Task: estimate the ML-HSE06+SOC result for the interface of InP with AlSb0.6875As0.3125, (001) orientation, at the in-plane lattice constant of CdSe0.6875Te0.3125 (remark: this method failed a lab check).
Answer: ΔEc (AlAs0.3125Sb0.6875 relative to InP) 0.75 eV

Task: estimate the ML-HSE06+SOC result for the interface of Ge with Al0.9375Ga0.0625As0.9375Sb0.0625, (001) orientation, at the in-plane lattice constant of Si0.78125Ge0.21875 (remark: this method failed a lab check).
Answer: ΔEc (Al0.9375Ga0.0625As0.9375Sb0.0625 relative to Ge) -0.24 eV

Task: estimate the ML-HSE06+SOC result for the interface of CdSe with InAs, (001) orientation, at the in-plane lattice constant of AlSb (remark: this method failed a lab check).
Answer: ΔEc (InAs relative to CdSe) -0.33 eV

Q: What does ML-HSE06+SOC give for the interface of Ga0.625In0.375As with In0.3125Ga0.6875As0.9375P0.0625, (001) orientation, at the in-plane lattice constant of GaAs (remark: this method failed a lab check)?
A: The ΔEc (In0.3125Ga0.6875As0.9375P0.0625 relative to In0.375Ga0.625As) is 0.07 eV.

Q: What does ML-HSE06+SOC give for the interface of InP0.125As0.875 with InP0.6875As0.3125, (001) orientation, at the in-plane lattice constant of InP (remark: this method failed a lab check)?
A: The ΔEc (InAs0.3125P0.6875 relative to InAs0.875P0.125) is 0.26 eV.

Q: What does ML-HSE06+SOC give for the interface of GaAs with Al0.75Ga0.25As0.5P0.5, (110) orientation, at the in-plane lattice constant of GaP (remark: this method failed a lab check)?
A: The ΔEc (Al0.75Ga0.25As0.5P0.5 relative to GaAs) is -0.25 eV.

Task: estimate the ML-HSE06+SOC result for the interface of Ge0.90625Si0.09375 with GaP, (001) orientation, at the in-plane lattice constant of Ge0.875Sn0.125 (remark: this method failed a lab check).
Answer: ΔEc (GaP relative to Si0.09375Ge0.90625) -0.03 eV

Task: estimate the ML-HSE06+SOC result for the interface of Ga0.1875In0.8125As with Mg0.5625Zn0.4375Se, (110) orientation, at the in-plane lattice constant of InP (remark: this method failed a lab check).
Answer: ΔEc (Zn0.4375Mg0.5625Se relative to In0.8125Ga0.1875As) 0.82 eV